ML-r2SCAN+U and HSE06 predicts that Hf2As4O11 (Pmmm) has an ε<sub>∞</sub> of 3.52.
ML-r2SCAN gives CsScSiO<sub>4</sub> (P31c) an ion-clamped dielectric constant (r²SCAN) of 2.72.